Estimated by a model fitted to DFT

Cu (space group Fm-3m), Sb migration by the vacancy mechanism, fcc, on Cu's site, paired with a vacancy of Cu | ML-predicted r2SCAN | migration barrier: 0.81 eV